{"compound": "MnSrSi", "space_group": "P4/nmm", "method": "ML-DFT-r2SCAN", "vibrational free energy at 200 K [meV/atom]": 10.2}
{"compound": "MgK2Si2Ge5", "space_group": "C2", "method": "ML-DFT-r2SCAN", "vibrational free energy at 200 K [meV/atom]": 9.7}
{"compound": "NiIn5MnSe11", "space_group": "C2/m", "method": "ML-DFT-r2SCAN", "vibrational free energy at 200 K [meV/atom]": -7.4}
{"compound": "CdZnMnSi2Sb6", "space_group": "P2_1/m", "method": "ML-r2SCAN+rVV10", "vibrational free energy at 200 K [meV/atom]": -4.9}